Estimates from a network trained on simulations for known or invented materials (not simulated directly):

With ML-HSE06, we obtain for Se substituting for Br in Pb2(BO3)Br (space group P321) (remark: further charges may be stable) a transition level above valence band (0/-1) of 1.3 eV.